Values estimated by a neural network for known or invented materials (not calculations)

With ML-r2SCAN + spin-orbit coupling, we obtain for AcMgO(AsO4) [P-1] a r2SCAN band gap with spin-orbit coupling of 4.0 eV. With ML-r2SCAN + spin-orbit coupling, we obtain for PbHf3O4F6 [Fm-3m] a r2SCAN band gap with spin-orbit coupling of 3.7 eV. Calculations on La7H8ClNO3S [Cc] with ML-r2SCAN + spin-orbit coupling yield a r2SCAN band gap with spin-orbit coupling of 0.5 eV. Calculations on LiFeSi5O12 [P2/c] with ML-r2SCAN + spin-orbit coupling yield a r2SCAN band gap with spin-orbit coupling of 2.7 eV. Calculations on C15H13SeO5S [P-1] with ML-r2SCAN + spin-orbit coupling yield a r2SCAN band gap with spin-orbit coupling of 2.1 eV. Calculations on ThZr2Se6 [C2/m] with ML-r2SCAN + spin-orbit coupling yield a r2SCAN band gap with spin-orbit coupling of 1.0 eV. With ML-r2SCAN + spin-orbit coupling, we obtain for Tb2Y3Br10Cl5 [P-43m] (remark: 4f levels left out) a r2SCAN band gap with spin-orbit coupling of 4.1 eV. With ML-r2SCAN + spin-orbit coupling, we obtain for CaBePF [P4/nmm] a r2SCAN band gap with spin-orbit coupling of 1.6 eV. Calculations on ordered CaBr1.5Cl0.5 [C2/m] with ML-r2SCAN + spin-orbit coupling yield a r2SCAN band gap with spin-orbit coupling of 5.1 eV. Calculations on Li2ZnGeSe4 [I-4] with ML-r2SCAN + spin-orbit coupling yield a r2SCAN band gap with spin-orbit coupling of 2.2 eV. Calculations on Ti2Pd2AlBi [I-42d] with ML-r2SCAN + spin-orbit coupling yield a r2SCAN band gap with spin-orbit coupling of 0.5 eV. With ML-r2SCAN + spin-orbit coupling, we obtain for KLi2BiCl6 [R-3] a r2SCAN band gap with spin-orbit coupling of 3.4 eV.